Estimates, from a fitted model

Columns: ML-estimated elastic constant C11 [GPa]; ML-estimated atomic volume Ω [Å³]; ML-estimated θ_D [kelvin]; ML-estimated highest optical phonon frequency [cm⁻¹]; ML-estimated isotropic shear modulus [gigapascals]
RhP (space group P63/mmc) = 311, 13.81, 412, 440, 84
rhombohedral ClTaO3 (space group R3c) = 135, 16.23, 256, 980, 26.1
Nb9.8Co3.2 = 347, 16.17, 397, 300, 83
CsLa2I7 = 29.1, 44.4, 112, 140, 7.1
MgAl = 80, 19.65, 407, 300, 22.4
EuTi0.93Nb0.07O3 = 315, 12.06, 525, 610, 97
cubic Ag0.9977Sn0.0023 (space group Fm-3m) = 122, 17.01, 224, 170, 29.7
Sb3Ir4 = 274, 18.12, 234, 230, 63
Cs2EuAgBr6 = 36.4, 35.4, 125, 190, 8.4
Ru3Cu2 = 370, 13.08, 439, 270, 103
CeGe4PdRh8 = 266, 15.11, 301, 320, 70
TiVN = 400, 11.16, 657, 620, 131
SrBr0.06I0.94F = 64, 26.0, 193, 300, 16.2
Cu54Al23Mn23 = 134, 13.19, 344, 290, 48.7
Ti3C = 252, 14.29, 492, 660, 74
Tm12Fe2.2Pb2.8 = 100, 26.2, 200, 190, 32.2
Hf4Al20C19 = 357, 11.58, 664, 860, 119
V0.9Nb0.1N0.91 = 532, 9.16, 725, 500, 155
Ag2.24Ga0.76 = 112, 16.59, 208, 170, 25.2
CuIrCl6 = 27.3, 23.2, 163, 370, 8.3
SmAsSe4 = 67, 26.4, 201, 280, 17.0
cubic CeNi4Sb12 (space group Im-3) = 159, 22.8, 266, 230, 47.2
LiAg2Ga2IO7 = 93, 13.96, 267, 830, 21.4
CeGaIn5 = 94, 25.3, 198, 190, 27.7
Mo3Sb4.2Te2.8 = 161, 23.1, 271, 270, 56
Co3Mg = 191, 12.74, 370, 310, 51
tetragonal CuClF (space group P4/nmm) = 62, 16.38, 245, 510, 15.6
LaNi = 70, 22.9, 170, 150, 13.8
GeMo5B2 = 460, 12.71, 484, 550, 139
Sr3N2 = 99, 22.8, 292, 430, 27.1
Ga0.7Sc0.3As = 102, 22.9, 272, 310, 26.6
In7P11O38 = 141, 12.86, 459, 1200, 43.2